ML-DFT-r2SCAN predicts that Ag₃MgBa₂B₄ (P4̄m2) has an estimated band gap of 0.00 eV. ML-r2SCAN+rVV10 predicts that In₂Te₂S (Cc) has an estimated band gap of 1.35 eV. ML-DFT-r2SCAN gives Al₁₀Mo₂Hf (Cmcm) an estimated band gap of 0.00 eV. ML-DFT-r2SCAN gives PuHfAg6Te16 (P21/c) an estimated band gap of 0.00 eV. ML-DFT-r2SCAN gives MgScZn (I4/mmm) an estimated band gap of 0.00 eV. ML-DFT-r2SCAN gives Sr2GeSi3 (Pnma) an estimated band gap of 0.45 eV. ML-DFT-r2SCAN gives AlNi₈Sc₃ (R3m) an estimated band gap of 0.00 eV. ML-DFT-r2SCAN gives NaAgS₂O₃·H₂O (Pc) an estimated band gap of 2.89 eV.